Neural-network predictions (not first-principles results):

* melt-quenched amorphous La₂₄S₁₆Se₃₀Te₃₀: ML-DFT-r2SCAN (remark: a learned potential made the glass) static dielectric constant 26
* amorphous Ge23Si16Se61: ML-DFT-r2SCAN (remark: a learned potential made the glass) static dielectric constant 10
* amorphous Ge35Sn32W19Zn14 oxide: ML-DFT-r2SCAN (remark: a learned potential made the glass) static dielectric constant 11
* melt-quenched amorphous Ga₄₇S₂₅Se₂₈: ML-DFT-r2SCAN (remark: a learned potential made the glass) static dielectric constant 12
* melt-quenched amorphous Si₀.₅₅Ge₀.₃₆Al₀.₀₉O₁.₉₅₅: ML-DFT-r2SCAN (remark: a learned potential made the glass) static dielectric constant 4.6
* amorphous Si61Fe39 oxide: ML-DFT-r2SCAN (remark: a learned potential made the glass) static dielectric constant 5.9
* melt-quenched amorphous Hf₀.₅₁Ta₀.₂₉Ti₀.₂O₂.₁₄₅: ML-DFT-r2SCAN (remark: a learned potential made the glass) static dielectric constant 20
* melt-quenched amorphous Zr₀.₃₉Ta₀.₂₇La₀.₂Hf₀.₁₄O₂.₀₃₅: ML-DFT-r2SCAN (remark: a learned potential made the glass) static dielectric constant 22
* melt-quenched amorphous Ta₀.₆₇Nb₀.₂Si₀.₁₃O₂.₄₃₅: ML-DFT-r2SCAN (remark: a learned potential made the glass) static dielectric constant 17
* amorphous Lu36Zr33Fe16Mo15 oxide: ML-DFT-r2SCAN (remark: a learned potential made the glass) static dielectric constant 18
* melt-quenched amorphous Ta₀.₄₆La₀.₃₃Al₀.₂₁O₁.₉₆: ML-DFT-r2SCAN (remark: a learned potential made the glass) static dielectric constant 18
* amorphous Hf53Ge47 oxynitride with 50% N: ML-DFT-r2SCAN (remark: a learned potential made the glass) static dielectric constant 18
* melt-quenched amorphous Zn₀.₇₁In₀.₁₉Mg₀.₀₇Zr₀.₀₃O₁.₁₂₅: ML-DFT-r2SCAN (remark: a learned potential made the glass) static dielectric constant 13
* melt-quenched amorphous Zr₀.₅Hf₀.₄₁Si₀.₀₉O₂: ML-DFT-r2SCAN (remark: a learned potential made the glass) static dielectric constant 20
* melt-quenched amorphous Ti₀.₅₂P₀.₂₈Zr₀.₂O₂.₁₄: ML-DFT-r2SCAN (remark: a learned potential made the glass) static dielectric constant 17
* amorphous Mo57Hf43 oxide: ML-DFT-r2SCAN (remark: a learned potential made the glass) static dielectric constant 14